Estimates for ideal, clean interfaces

titanium diboride (0001) on top of hafnium diboride (0001) | ML-r2SCAN+rVV10 | work of interfacial separation 8.7 J m-2
titanium aluminide (110) on top of Co2MnSi(110) | ML-r2SCAN+rVV10 | work of interfacial separation 3.9 J m-2
magnesium antimonide (0001) on top of zirconium molybdate (20-1) | ML-r2SCAN+rVV10 | work of interfacial separation 1.2 J m-2
Co2Al9(101) on top of chromium antimonide (0001) | ML-r2SCAN+rVV10 | work of interfacial separation 2.2 J m-2
lithium hydroxide (001) on top of Ca3Ti2O7(100) | ML-r2SCAN+rVV10 | work of interfacial separation 0.8 J m-2
YPt3(100) on top of nickel monoboride (110) | ML-r2SCAN+rVV10 | work of interfacial separation 3.9 J m-2
AlTi4N3(0001) on top of calcium carbonate (0001) | ML-r2SCAN+rVV10 (remark: this method failed a lab check: work of separation) | work of interfacial separation 1.7 J m-2
Ti2GaC(0001) on top of zinc diarsenide (100) | ML-r2SCAN+rVV10 (remark: this method failed a lab check: work of separation) | work of interfacial separation 2.5 J m-2
orthorhombic calcium stannate (010) on top of strontium titanate (110) | ML-r2SCAN+rVV10 | work of interfacial separation 1.9 J m-2
Fm-3m DyH2(111) on Fm-3m Pb(100) | ML-r2SCAN+rVV10 | work of interfacial separation 0.9 J m-2
Fm-3m KI(100) on Fm-3m CaO(100) | ML-r2SCAN+rVV10 | work of interfacial separation 0.3 J m-2
scandium trialuminide (100) on top of indium phosphide (110) | ML-r2SCAN+rVV10 (remark: this method failed a lab check: work of separation) | work of interfacial separation 1.4 J m-2
La(001) on MgTiO3(10−14) (ilmenite structure) | ML-r2SCAN+rVV10 (remark: this method failed a lab check: a work of adhesion's change between two substrates) | work of separation (WoS) 1.2 J m-2
molybdenum monocarbide (11-20) on top of zinc germanium nitride (010) | ML-r2SCAN+rVV10 (remark: this method failed a lab check: work of separation) | work of interfacial separation 3 J m-2
OsAl2(001) on top of tin dioxide (100) | ML-r2SCAN+rVV10 | work of interfacial separation 2.5 J m-2
ruthenium dioxide (110) on top of potassium auride oxide (110) | ML-r2SCAN+rVV10 (remark: this method failed a lab check: work of separation) | work of interfacial separation 0.9 J m-2